Surrogate-model predictions for real and hypothetical materials (not first-principles results):

We ran ML-DFT (r2SCAN) on Co₄W₃Pt in P4/mmm and found that its incompressibility is 260 GPa. When the neutral v_{Sr} defect in SrLaAuO₃ in Cmcm (Sr-rich) is calculated with ML-r2SCAN+U, the formation energy is 8.02 eV. When NiIr₁₄Au in Amm2 is calculated with ML-DFT (r2SCAN), the plasma frequency ωp is 4.80 eV. We ran ML-r2SCAN with hybrid band edges on amorphous Si0.6Sr0.4O1.6 on monolayer WSe2 (remark: a learned potential made the glass; this method failed a lab check) and found that its CBO (barrier for electrons) is 2.51 eV. When the DyLaO₃/ML WSe₂ insulator-semiconductor interface is calculated with ML-r2SCAN with hybrid band edges (remark: a learned potential made the glass; this method failed a lab check; 4f levels left out), the CBO (barrier for electrons) is 2.91 eV. We ran ML-DFT (r2SCAN) on the Bi–Ca exchange defect in CaBi₂SnO₆ in R3 (charge: 0) and found that its antisite pair formation energy (nearby sites) is 0.55 eV. We ran ML-hybrid DFT (HSE06) on TlMgBr₃ in R3m and found that its optical dielectric constant is 3.97. We ran ML-r2SCAN+rVV10 with HSE06 band edges on tetragonal KAlF₄(001) on top of trigonal Ho₂O₂Se(0001) (remark: 4f levels left out) and found that its valence band offset ΔEv (positive if lower in Ho₂O₂Se) is -3.21 eV. When the (114) facet of Li₃SrB₂₄ in P4/mmm is calculated with ML-DFT (r2SCAN), the electron work function is 4.40 eV. When amorphous SiO2/HfO2 with an oxide layer of 50% Li and 50% Sc is calculated with ML-DFT (r2SCAN) (remark: a learned potential made the glass; this method failed a lab check; the HfO2 is largely crystalline), the ΔVth is -0.590 V. When VPd₂ on Si(100) is calculated with ML-r2SCAN with HSE06 band edges (remark: this method failed a lab check), the Schottky barrier height for electrons is 0.61 eV. When ML MoSSe (Se side down) on a ZrSiSe electrode is calculated with ML-r2SCAN+rVV10, the unrelaxed interfacial cleavage energy is 0.30 J/m^2. We ran ML-hybrid DFT (HSE06) on VSiF₆ in R3̄ and found that its optical dielectric constant is 2.07. We ran ML-HSE06 with spin–orbit coupling on In0.25Ga0.75As/In0.125Ga0.875P on GaAs(110) (remark: this method failed a lab check) and found that its conduction band offset ΔEc (positive if lower in In₀.₂₅Ga₀.₇₅As) is 0.38 eV. When Cu₂NiMo₂W in P4̄m2 is calculated with ML-DFT (r2SCAN) (remark: without LO-TO splitting), the highest-frequency Γ mode without LO–TO splitting is 287 cm^-1. When SrMg₃Ga₆Te₃S₂₁ in C2 is calculated with ML-r2SCAN+rVV10, with HSE06's ε∞, the εs is 13.9.